Estimates, from a fitted model

Columns: ML-estimated band gap [eV]; ML-estimated dielectric constant ε_∞; ML-estimated bulk modulus [gigapascals]
Ir0.9Pd0.1Se2 | 0.68 16.2 100
ReCa3I2O5 | 1.85 3.83 41
In2.9Ga0.1CuSb2Te2 | 0.55 11.5 44
KSb5Se8 | 1.13 12.7 27
In0.27Ga0.73As | 1.07 11.2 68
Zn3K2P4O14 | 5.93 2.41 32
AgHoSe2 [P21] | 1.78 7.3 55
VKEuSe4 | 0.82 7.4 25
InAs0.76Sb0.24 | 0.20 12.9 56
B0.2Al0.8Sb | 1.23 11.2 64
AgAsSe2.96S0.04F6 | 2.48 3.64 21
SnFe3RbPS8 | 1.49 5.7 32
RbZn2CrBr2O3 | 3.53 3.07 30
Cs3Bi1.1Sb0.9Br9 | 2.39 4.40 14
VZn2HO5 | 3.09 3.79 80
Rb1.98Cs0.02NaTiF6 | 3.09 2.04 41
H2GeTeO6 | 4.24 3.13 59
Te0.94S0.06O2Cl2 | 2.63 3.57 17
Li0.5Zn0.5Ge1.2Ga0.8N3 | 3.34 4.76 150
In3.88Al0.12GeSb2Te [I-42m] | 0.30 14.3 47
FeNb0.25P0.75O | 0.33 15.4 180
NaGaGeSe4 | 2.46 5.6 23
Pt4.37Ni4.63S8 | 0.38 13.5 120
TmV2BiS8 | 0.97 9.1 44
BaO0.01S2.99 [P-421m] | 2.56 5.4 38
AgIn0.96Sn0.04O2 | 2.91 4.73 130
ErBr3O9 | 5.08 3.48 36
Na2Eu3Se3S | 1.97 5.0 41
Sb1.953In0.047Te3 | 0.31 47.7 35
Rb1.54Zn0.9Sn7.1O16 | 3.62 3.53 140
Zn1.5Co0.5TeMoO7 | 2.98 4.08 55
Mg0.99Fe0.01NO3 | 4.16 2.56 52